We used a machine-learned model to estimate what the named method would give for every value below; these are not calculations or measurements. Some random noise has been added.

We report the ML-estimated DFT-HSE06 Eb for neutral defects (positive if bound) for a complex of the tantalum interstitial and a copper dopant on a germanium site in α-quartz GeO2 as about 6.7 eV.
For a substitutional Sb atom at the TaSn2/Si (100) interface (remark: an idealized interface), ML-estimated DFT-r2SCAN gives the interface segregation energy (referenced to the dopant inside the semiconductor, negative if the best interface site attracts it) as about -1.8 eV.
With ML-estimated DFT-r2SCAN, the segregation energy (energy change on moving the dopant from inside the semiconductor to its most stable interface site) for the La/SiGe (110) interface with Se occupying one Si site (remark: an idealized interface) is -3.40 eV.
For a pair of adjacent defects in MoTe2 monolayer comprising a vacancy left by a missing Mo atom and W substituting for Te, the ML-estimated DFT-HSE06 pair binding energy (energy of the isolated neutral defects minus that of the neutral pair) is 3.0 eV.
The segregation energy (best interface site versus semiconductor bulk, negative values favour pile-up) for substitutional Bi on the Si site at the a-Al0.9Mg0.1O1.45/SiGe (100) interface (remark: an idealized interface; a learned potential made the glass), according to ML-estimated DFT-r2SCAN, is -0.5 eV.
ML-estimated DFT-r2SCAN segregation energy (energy change on moving the dopant from inside the semiconductor to its most stable interface site) for Ag at an interstitial site at the plane of contact between PdGe (MnP type) and Ge (111) (remark: an idealized interface): -2.4 eV.
For interstitial Al next to interstitial C in zinc-blende SiGe (F-43m, an ordered alloy), the pair binding energy (neutral defects, > 0 is attractive) at the ML-estimated DFT-HSE06 level of theory is 2.43 eV.
Note that the ML-estimated DFT-r2SCAN minimum segregation energy (interface minus semiconductor interior, at the most favourable site) for one Nb atom in an interstitial position where NbGe2 (CrSi2 type) meets Si (111) (remark: an idealized interface) is -2.6 eV.
For a carbon interstitial next to a molybdenum interstitial in anatase (titanium dioxide), the ML-estimated DFT-HSE06 binding energy Eb (neutral pair from neutral constituents, energy cost of separating the pair) is about 3.2 eV.
For a vacancy of Ge next to Cr on Ge's site in zinc-blende SiGe (F-43m, an ordered alloy), the ML-estimated DFT-HSE06 E$_b$ for neutral defects (> 0 is attractive) is about 1.9 eV.
According to ML-estimated r2SCAN+rVV10, the relaxed separation energy per unit area for a film of W (110) on X2 oxyorthosilicate-type Y2SiO5 (-111) with N at a dose of 9.2e14 cm^-2 at the interface (remark: this method failed a lab check: a work of adhesion's change between two substrates) equals 1.28 J/m2.
The predicted interstitial detachment energy (cost of moving the added interstitial far from the cluster, all species neutral) for the Ru interstitial added to a vacancy decorated with one N on adjacent substitutional sites in Si, using ML-estimated DFT-HSE06, is about 3.4 eV.
The binding energy E$_b$ (neutral pair from neutral constituents, positive = bound) obtained with ML-estimated DFT-HSE06 for the As$_{\mathrm{Te}}$-B$_{\mathrm{i}}$ associate in zinc-blende cadmium(II) telluride is 1.99 eV.
With the ML-estimated DFT-HSE06 functional, the binding energy (positive if they attract) (between neutral defects) for a Nb–H defect pair (Nb$_{\mathrm{Ge}}$–H$_{\mathrm{i}}$) in zinc-blende Si$_{0.5}$Ge$_{0.5}$ (#216, an ordered alloy) works out to 1.74 eV.
Using ML-estimated DFT-HSE06, we find that the interstitial binding energy (relative to the existing neutral cluster and a distant neutral interstitial, positive if bound) for the B2V complex in germanium after capturing the Nb_i defect is 4.7 eV.
The short answer is that the ML-estimated DFT-r2SCAN segregation energy (final minus initial energy as the dopant leaves the semiconductor interior for the best interface site) for one Al atom in place of a host Si atom at the buried interface of Ti3Cu4-covered Si (100) (remark: an idealized interface) is -0.9 eV.
The table lists the ML-estimated DFT-HSE06 complex binding energy (energy released on pairing) for neutral defects for Zn-site Cd paired with a Cl interstitial in zinc(II) oxide as 0.8 eV.
